Estimates for ideal, clean interfaces

formula; functional; remark; work of separation [J/m²]
Im-3m V(100) on Fm-3m CoSi2(110); ML-estimated r2SCAN+rVV10; -; 4
cubic ZrOS(110) covered by CrB-type NiB(111); ML-estimated r2SCAN+rVV10; this method failed a lab check: work of separation; 0.94
NaCl-type HoAs(100) covered by orthorhombic TaNi3(001); ML-estimated r2SCAN+rVV10; -; 2.47
tetragonal Ni3P(100) covered by body-centered cubic V(110); ML-estimated r2SCAN+rVV10; -; 5.07
monoclinic ScTaO4(010) covered by orthorhombic Sr2Si(100); ML-estimated r2SCAN+rVV10; -; 1.01
B1 NaI(100) covered by tetragonal Cu2HgGeS4(110); ML-estimated r2SCAN+rVV10; -; 0.28
R-3 CaPtF6(01-12) on R-3 MnTiO3(01-12); ML-estimated r2SCAN+rVV10; -; 1.18
hexagonal SrAgP(10-10) covered by Cu3Au-type NbIr3(110); ML-estimated r2SCAN+rVV10; this method failed a lab check: work of separation; 2.35
I4/mcm W5Si3(101) on Pm-3m VIr3(111); ML-estimated r2SCAN+rVV10; -; 5.1
tetragonal Mo5Si3(100) covered by orthorhombic Ta5B6(010); ML-estimated r2SCAN+rVV10; -; 4.9
tetragonal SnO2(110) covered by cubic ScPt3(110); ML-estimated r2SCAN+rVV10; this method failed a lab check: work of separation; 1.99
wolframite-type NiWO4(120) covered by hexagonal PdTe(10-10); ML-estimated r2SCAN+rVV10; this method failed a lab check: work of separation; 0.49
P42/mnm RuO2(110) on I4/m Zr5Te4(110); ML-estimated r2SCAN+rVV10; -; 2.43
rhombohedral GeTe(11-20) covered by monoclinic Cu6Sn5(001); ML-estimated r2SCAN+rVV10; this method failed a lab check: work of separation; 1.08
AlB2-type ThNi2(10-10) covered by cubic Co2MnSi(110); ML-estimated r2SCAN+rVV10; -; 4.23
P63/mmc Tl(10-10) on Amm2 KNbO3(010); ML-estimated r2SCAN+rVV10; this method failed a lab check: work of separation; 0.46
I4/mmm Pt2Si(101) on R-3m Ti8C5(0001); ML-estimated r2SCAN+rVV10; -; 4.41
P63/mmc Sm(0001) on I4122 CdAs2(100); ML-estimated r2SCAN+rVV10; this method failed a lab check: work of separation; 2.05
hexagonal Si3N4(10-10) covered by hexagonal WC(11-20); ML-estimated r2SCAN+rVV10; this method failed a lab check: work of separation; 3.23
monoclinic TaON(100) covered by orthorhombic HfSi(210); ML-estimated r2SCAN+rVV10; this method failed a lab check: work of separation; 1.89
tetragonal V8N(100) covered by rhombohedral HgIn(11-20); ML-estimated r2SCAN+rVV10; -; 2.99
rhombohedral Sr2NI(10-11) covered by trigonal Pr2O2S(01-11); ML-estimated r2SCAN+rVV10; -; 0.61
orthorhombic BaSiN2(010) covered by cubic K2Se(110); ML-estimated r2SCAN+rVV10; -; 0.48
cubic AuZn(110) covered by monoclinic Pt6Si5(001); ML-estimated r2SCAN+rVV10; -; 2.63
hexagonal SrAgP(10-12) covered by trigonal Sb2Te(0001); ML-estimated r2SCAN+rVV10; this method failed a lab check: work of separation; 0.72
orthorhombic WP2(010) covered by cubic V3Sb(100); ML-estimated r2SCAN+rVV10; -; 3.17
cubic HoTe(100) covered by hexagonal AuSn(10-11); ML-estimated r2SCAN+rVV10; -; 1.46
Y(0001) coating on N-terminated Ta2N(0001); ML-estimated r2SCAN+rVV10; this method has passed no lab check, and failed one on pairs that react; 3.88
face-centered cubic Au(110) covered by tetragonal TiH2(101); ML-estimated r2SCAN+rVV10; -; 2.1
PbFCl-type LaSF(001) covered by face-centered cubic Ni(111); ML-estimated r2SCAN+rVV10; this method failed a lab check: work of separation; 1.9
orthorhombic NbB(111) covered by hexagonal CrSb(0001); ML-estimated r2SCAN+rVV10; -; 3.12
trigonal Ta2C(10-10) covered by L12 TmIn3(100); ML-estimated r2SCAN+rVV10; -; 3.71